* TiVSn2(112) (Immm): ML-RPBE ΔE_N (RPBE) -1.52 eV
* VNb4S8(0001) (P63/mmc): an ML model of the study of adsorption in HSE06+D4 (starting from r2SCAN's structures) adsorption energy ΔE_H calculated with HSE06+D4 -0.29 eV
* La2PtBiSb(11-20) (P3m1): ML-RPBE ΔE_H (RPBE) -0.25 eV
* NiPt2Te2(010) (Ibam): ML-RPBE ΔE_Cl (RPBE) 0.36 eV